At the ML-r²SCAN+rVV10 level, C2/c Li3TaO4 (001) with a Pm-3m VIr3 (100) overlayer (remark: this method failed a lab check) shows a work of separation of 1.98 J/m². At the ML-r²SCAN+rVV10 level, R-3c Al2O3 (0001) with a Fm-3m Pd (100) overlayer, coincidence cell 2 (remark: this method failed a lab check) shows a work of separation of 1.58 J/m². At the ML-r²SCAN+rVV10 level, P-3m1 MgBr2 (0001) with a R-3m RbTmS2 (0001) overlayer (remark: this method failed a lab check) shows a work of separation of 0.12 J/m². At the ML-r²SCAN+rVV10 level, R3m GeTe (11-20) with a P4bm Ba2TiSi2O8 (110) overlayer (remark: this method failed a lab check) shows a work of separation of 0.60 J/m². At the ML-r²SCAN+rVV10 level, P-6c2 BaTiSi3O9(0001) on P3221 GeO2(01-11) (remark: this method failed a lab check) shows a work of separation of 2.22 J/m². According to ML-r²SCAN+rVV10, Pmc2_1 AlGaN2 (110) [wurtzite (10-10)] with a P4_2/mnm MoO2 (100) overlayer, coincidence cell 2 (remark: this method failed a lab check) has a work of separation of 1.52 J/m². According to ML-r²SCAN+rVV10, P6_3/mmc WS2 (0001) with an I4/mmm Pt2Si (101) overlayer (remark: this method failed a lab check) has a work of separation of 0.64 J/m². According to ML-r²SCAN+rVV10, Im-3m W (110) with a Fm-3m CaSe (100) overlayer, coincidence cell 2 (remark: this method failed a lab check) has a work of separation of 1.42 J/m². At the ML-r²SCAN+rVV10 level, Fm-3m MgS (100) with an I4_1/amd ScVO4 (101) overlayer (remark: this method failed a lab check) shows a work of separation of 0.66 J/m². According to ML-r²SCAN+rVV10, P31c Si3N4 (10-10) with a Pnma LaGaO3 (100) overlayer (remark: this method failed a lab check) has a work of separation of 3.19 J/m². According to ML-r²SCAN+rVV10, P6_3/mmc Co (0001) with an I222 Ag2BaSnSe4 (010) overlayer (remark: this method failed a lab check) has a work of separation of 1.72 J/m². At the ML-r²SCAN+rVV10 level, R-3m RbLaS2 (10-14) with a R-3 CaSnF6 (01-12) overlayer (remark: this method failed a lab check) shows a work of separation of 0.48 J/m². At the ML-r²SCAN+rVV10 level, I-42d CuGaS2 (101) with a Fm-3m NaBr (100) overlayer, coincidence cell 2 (remark: this method failed a lab check) shows a work of separation of 0.26 J/m². According to ML-r²SCAN+rVV10, P4/mmm NbIr (110) with a Pm-3m Mg3NF3 (100) overlayer (remark: this method failed a lab check) has a work of separation of 1.77 J/m². At the ML-r²SCAN+rVV10 level, P6/mmm MgB2 (10-11) with a Pmmm KAuO2 (011) overlayer (remark: this method failed a lab check) shows a work of separation of 2.71 J/m². According to ML-r²SCAN+rVV10, Fm-3m SnTe (100) with a Fm-3m KF (100) overlayer (remark: this method failed a lab check) has a work of separation of 0.24 J/m². At the ML-r²SCAN+rVV10 level, P2_12_12_1 Ag2SiO3 (001) with an I-42d SiO2 (100) overlayer (remark: this method failed a lab check) shows a work of separation of 2.26 J/m². At the ML-r²SCAN+rVV10 level, P6_3/mmc SrIn2P2 (0001) with a P2_1/m Ir4Si5 (001) overlayer (remark: this method failed a lab check) shows a work of separation of 2.24 J/m². According to ML-r²SCAN+rVV10, Fd-3m ZrW2(100) on P-62m Pt2Ge(10-10) (remark: this method failed a lab check) has a work of separation of 5.07 J/m². According to ML-r²SCAN+rVV10, I41/amd ScPO4(100) on Fm-3m ScN(100) (remark: this method failed a lab check) has a work of separation of 0.79 J/m². At the ML-r²SCAN+rVV10 level, I4mm Pb2ZrTiO6 (110) [perovskite (100)] with a Pnma ZrPtGe (100) overlayer (remark: this method failed a lab check) shows a work of separation of 3.03 J/m². At the ML-r²SCAN+rVV10 level, F-43m YPtSb(110) on I-42d SiO2(110) (remark: this method failed a lab check) shows a work of separation of 1.93 J/m². At the ML-r²SCAN+rVV10 level, Fm-3m GeTe (111) with a Pnma Ca2SiO4 (100) overlayer (remark: this method failed a lab check) shows a work of separation of 0.82 J/m². According to ML-r²SCAN+rVV10, R-3m CsICl2(10-11) on F-43m GaAs(110) (remark: this method failed a lab check) has a work of separation of 0.55 J/m². At the ML-r²SCAN+rVV10 level, Fm-3m PtIn2 (111) with a Pa-3 ZnSe2 (100) overlayer (remark: this method failed a lab check) shows a work of separation of 0.94 J/m². At the ML-r²SCAN+rVV10 level, I4/mmm Rb2CaH4 (001) with a P6_3/mmc Hf (0001) overlayer (remark: this method failed a lab check) shows a work of separation of 0.87 J/m². At the ML-r²SCAN+rVV10 level, I4_1/a BaMoO4 (101) with an I4/mmm In (101) overlayer (remark: this method failed a lab check) shows a work of separation of 0.36 J/m². At the ML-r²SCAN+rVV10 level, Pbam Y4C5(110) on Pm-3m BaMoO3(100) (remark: this method failed a lab check) shows a work of separation of 2.13 J/m². At the ML-r²SCAN+rVV10 level, R-3m LaCuO2 (01-12) with a C2/c Cu6Sn5 (001) overlayer (remark: this method failed a lab check) shows a work of separation of 0.92 J/m². At the ML-r²SCAN+rVV10 level, Pm-3m KMgH3(110) on Pnnm OsP2(010) (remark: this method failed a lab check) shows a work of separation of 1.47 J/m². At the ML-r²SCAN+rVV10 level, I4_1/amd YSi2 (001) with an I4/mcm Zr2Ni (211) overlayer (remark: this method failed a lab check) shows a work of separation of 3.72 J/m². At the ML-r²SCAN+rVV10 level, R-3m Ge4As2Te7 (0001) with a Pm-3n Mo3Ge (100) overlayer (remark: this method failed a lab check) shows a work of separation of 2.05 J/m².